These calculated values have been blurred a little, so none is exact

Task: estimate the approximate r2SCAN result for Ni(i) in charge state 0 in cubic BN.
Answer: kinetic barrier to long-range diffusion (in all three dimensions) 0.84 eV

Task: estimate the approximate r2SCAN result for the interstitial K atom carrying total charge +1 in CdTe (F-43m) (zinc-blende).
Answer: diffusion barrier (in all three dimensions) 0.69 eV

Task: estimate the approximate HSE06 result for the Be_Ga-Cd_Ga complex in wurtzite GaN (P63mc) (remark: the host may rearrange around Be_Ga–Cd_Ga(+1)).
Answer: +1/-1 charge-state transition energy above the VBM 0.29 eV

Q: What does approximate HSE06 give for the Mg_Hf-W_Hf complex in HfZrO4 (Pc) (an ordered alloy) (remark: some electrons of Mg_Hf–W_Hf(-5) may be the host's own; Mg_Hf–W_Hf(-5) may not be converged)?
A: The transition level above valence band (-3/-5) is 5.9 eV.

Q: What does approximate HSE06 give for Ca in place of one Al atom paired with a Hf atom occupying an Al site in α-Al2O3?
A: The association energy for Ca_Al(0) + Hf_Al(+1) → Ca_Al–Hf_Al(+1) is 0.67 eV.

Q: What does approximate r2SCAN give for the +3 state of interstitial B in ZnS (zinc-blende)?
A: The kinetic barrier to long-range diffusion (in all three dimensions) is 0.94 eV.

Task: estimate the approximate HSE06 result for the Cl_C-Sc_Si complex in 4H-SiC.
Answer: 0/-1 level relative to the VBM 3.33 eV

Task: estimate the approximate HSE06 result for interstitial H beside a missing Al atom in w-AlN.
Answer: E(-1/-2) − E_VBM 2.45 eV

Task: estimate the approximate HSE06 result for a V_Hf vacancy next to an O vacancy in polar orthorhombic HfO2 (remark: the host may rearrange around v_Hf–v_O(0); v_Hf can rearrange into a lower defect).
Answer: binding energy of the complex formed via v_Hf(-2) + v_O(+2) → v_Hf–v_O(0) 2 eV

Task: estimate the approximate HSE06 result for the 1NN complex of Al occupying one Si site with Mg substituting for Si in α-quartz SiO2 (remark: the host may rearrange around Al_Si–Mg_Si(+1); the host may rearrange around Al_Si–Mg_Si(0)).
Answer: +1/0 level below the conduction band minimum 6.79 eV

Task: estimate the approximate HSE06 result for substitutional Si on the In site next to a single N atom replacing O in bixbyite In2O3 (Ia-3) (remark: N_O–Si_In(+5) has rearranged away from the named sites; N_O–Si_In(+5) may not be converged; the host may rearrange around N_O–Si_In(+5)).
Answer: defect-pair binding energy for N_O(+4) + Si_In(+1) → N_O–Si_In(+5) 0.31 eV

Task: estimate the approximate HSE06 result for La on Zr's site in zircon, ZrSiO4.
Answer: +1/0 transition level relative to the CBM (downward) 6.28 eV

Task: estimate the approximate HSE06 result for the Se_P-Se_P pair in zinc-blende InP (F-43m).
Answer: binding energy (positive if they attract) (between neutral defects) -0.12 eV

Task: estimate the approximate HSE06 result for a complex of boron replacing a silicon atom and phosphorus replacing a silicon atom in β-Si3N4 (remark: some electrons of B_Si–P_Si(-4) may be the host's own; B_Si–P_Si(-4) may not be converged; some electrons of P_Si(-3) may be the host's own).
Answer: binding energy (positive if they attract) (B_Si(-1) + P_Si(-3) → B_Si–P_Si(-4)) -0.98 eV

Q: What does approximate HSE06 give for the Y-on-Ca substitution immediately neighbouring a vacancy on the F sublattice in fluorite CaF2 (remark: at or just beyond a band edge in HSE06)?
A: The transition level above valence band (-1/-2) is 8.98 eV.

Task: estimate the approximate HSE06 result for the interstitial Br atom [-1] in YOF (rhombohedral) (remark: In r2SCAN a form with the displaced host atom further from the guest, or the host further rearranged, lies up to 0.3 eV below the lowest compact form).
Answer: migration barrier (within the (0 0 1) plane) 1.32 eV

Task: estimate the approximate HSE06 result for the Si_Ge-V_O complex in α-quartz GeO2 (remark: Si_Ge–v_O(+2) may not be converged).
Answer: transition level above valence band (+2/0) 2.57 eV

Q: What does approximate HSE06 give for a nearest-neighbor pair of a S_Si substitution and S substituting for Si in silicon?
A: The transition level below conduction band (+2/+1) is 0.34 eV.

Task: estimate the approximate HSE06 result for the first-neighbour pair formed by the H_i defect and Nb on the Ti sublattice in rutile TiO2 (P42/mnm) (remark: sensitive to the host's soft mode).
Answer: thermodynamic +2/0 level above the valence band 2.66 eV

Task: estimate the approximate r2SCAN result for Mo_Ni bound to a nearest-neighbour Ni vacancy in NiSi2 (fluorite-type) (remark: In r2SCAN the search met a form with two or more host atoms on other elements' sites, 2.7 eV under the path's top; The r2SCAN search in 96 sites also met a path whose top is at only about 2.5 eV).
Answer: migration barrier (in all three dimensions) 2.79 eV

Task: estimate the approximate r2SCAN result for mobile interstitial Si in the 0 charge state in LaAlO3 (rhombohedral) (remark: r2SCAN's barrier changed by -0.34 eV from the smaller supercell to the larger, so it may not be converged in the cell's size).
Answer: rate-limiting migration barrier (in all three dimensions) 1.53 eV

Task: estimate the approximate HSE06 result for fluorine in place of one oxygen atom paired with silicon on the zirconium site in monoclinic ZrO2.
Answer: binding energy, neutral complex from neutral partners 0.76 eV

Task: estimate the approximate HSE06 result for an extra H atom between lattice sites adjacent to the Ga-on-Mg substitution in MgO (Fm-3m).
Answer: transition level for 0/-2 relative to the VBM 5.9 eV

Task: estimate the approximate HSE06 result for the Ag_Zn-Al_Zn pair in zincite (ZnO).
Answer: energy released by the reaction Ag_Zn(0) + Al_Zn(+1) → Ag_Zn–Al_Zn(+1) 0.57 eV